All results below come from a machine-learned surrogate that estimates what the named method would give; none is a calculation or measurement. Some random noise has been added.

The value we adopt for the ML-r2SCAN relaxed work of separation (cost per unit area of detaching the film, with the impurity on the more favourable face) of La2SiO5(100) (X1 oxyorthosilicate structure) covered first with an amount of H equivalent to 1/2 ML and then with Co(0001) (remark: not checked against measurements) is about 0.5 J/m2.
As for one Ru atom in an interstitial position attached to a vacancy with two Mg on neighbouring lattice sites in germanium (remark: all defects neutral), the interstitial trapping energy with ML-HSE06 comes out at about 2.05 eV.
The ML-r2SCAN data give the interface segregation energy (lowest-energy interface site minus semiconductor bulk site) for the Ta_i defect sitting between the Ir film and the Si(111) surface (remark: an idealized interface) as -2.43 eV.
The ML-HSE06 value of the defect-pair binding energy (all species neutral, positive for attraction) for the nearest-neighbour pair of Te at a site normally held by As and the Cl_As substitutional defect in zinc-blende BAs is 0.0 eV.
As for Ga substituting for Si at the RuZn3/Si(001) interface (remark: an idealized interface), the segregation energy (minimum dopant energy over interface sites minus its energy within the semiconductor) with ML-r2SCAN comes out at about -1.1 eV.
Within the ML-r2SCAN approximation, the solute segregation energy (energy with the dopant at its preferred interface site less that with it in the semiconductor) for the S_i defect at the interface between Ca5Ge3 (relaxed from COD 1525750) and Si(001) (remark: an idealized interface) takes the value about -4.85 eV.
The ML-HSE06 result for the interstitial binding energy (relative to the existing neutral cluster and a distant neutral interstitial, positive if bound) of interstitial B trapped by the N2V cluster in Ge is 3.9 eV.
The predicted pair binding energy (energy of the isolated neutral defects minus that of the neutral pair) for the Mo vacancy immediately neighbouring the Ba-on-Mo substitution in monolayer MoSe2, using ML-HSE06, is 1.6 eV.
Note that the ML-HSE06 complex binding energy (sum of the two neutral formation energies minus that of the neutral pair) for an extra Cr atom between lattice sites directly beside Cl at a site normally held by C in SiC (F-43m) is about 1.3 eV.
Turning to the N interstitial placed at the YNi-on-Si(001) interface (remark: an idealized interface), the ML-r2SCAN solute segregation energy (energy with the dopant at its preferred interface site less that with it in the semiconductor) amounts to -2.80 eV.
